# Neural-network predictions for real and hypothetical materials (not calculations)

ML-r2SCAN meta-GGA predicts that the (1 2 0) surface of SnMgCu₂Se₃S in Pmn2₁ has an ionization energy of 5.15 eV.
ML-r2SCAN+rVV10 predicts that the (0 1 0) surface of TiYN₃ in P2₁/c has an ionization energy of 4.08 eV.